Output of a DFT surrogate for materials that may not exist (not simulated directly):

[ML-HSE06+SOC] interface of AlSb with AlAs, pseudomorphic on InAs(001) (remark: this method failed a lab check): valence band offset E_v(AlSb) − E_v(AlAs) = 0.48 eV
[ML-r2SCAN+rVV10 with HSE06 band edges] monolayer GaS/Ir(111) (remark: this method failed a lab check): Φ_Bn = 0.92 eV
[ML-r2SCAN meta-GGA] trigonal intermetallic Ca₇Lu₉Pd₃Rh₁₂ (space group P3̄): predicted VBM–CBM gap = 0.00 eV
[ML-r2SCAN meta-GGA] monoclinic Mg₅P₂I₄ (space group Cm): ε_elec from r2SCAN = 4.48
[ML-r2SCAN+rVV10 with HSE06 band edges] t-ZrO₂(100) on rhombohedral BaTiO₃(112̄0): valence band offset E_v(ZrO₂) − E_v(BaTiO₃) = -0.15 eV
[ML-r2SCAN+rVV10] amorphous Sn56In22W22 oxide (remark: a learned potential made the glass): volumetric mass density = 6.67 g/cm3
[ML-HSE06 hybrid DFT] hexagonal potassium osmium beryllium hydride KOsBeH₇ (space group P6₃mc), Mg replacing Be (remark: further charges may be stable): (+1/0) donor level above the valence band = 0.98 eV
[ML-r2SCAN meta-GGA] trigonal ordered Ti₂SiSe₁.₇₅S₀.₂₅ (space group P3̄m1): resistivity ρ at 300 K = 56 micro-ohm cm